| Compound | Symmetry | Method | Conduction-band effective mass [m₀] |
|---|---|---|---|
| cubic Y₂ZnSe₄ | Fd-3m | ML-r²SCAN+rVV10 | 0.20 |